# ML estimates

When Au2(SeF3)2(SeF4) [Cmc21] is calculated with ML-r2SCAN+rVV10 shifted to the HSE06 gap, the birefringence Δn at 589 nm is 0.36.
When (H3S)Fe(AsF6)2F [Pnma] is calculated with ML-r2SCAN+U+rVV10 shifted to the HSE06 gap, the birefringence Δn at 589 nm is 0.042.
We ran ML-r2SCAN+rVV10 shifted to the HSE06 gap on C16H20Br2N4O4 [C2] and found that its birefringence Δn at 589 nm is 0.30.
We ran ML-r2SCAN+U shifted to the HSE06 gap on TlCeGa2Br6 [R3] and found that its birefringence Δn at 589 nm is 0.0247.
When CdB12H12 [Cc] is calculated with ML-r2SCAN shifted to the HSE06 gap, the birefringence Δn at 589 nm is 0.060.
When K2CsCl3 [Immm] is calculated with ML-r2SCAN+rVV10 shifted to the HSE06 gap, the birefringence Δn at 589 nm is 0.0029.
We ran ML-r2SCAN+rVV10 shifted to the HSE06 gap on NaAgRbBr3 [P21/m] and found that its birefringence Δn at 589 nm is 0.0252.
We ran ML-r2SCAN+rVV10 shifted to the HSE06 gap on YAs2S4 [P1] and found that its birefringence Δn at 589 nm is 0.70.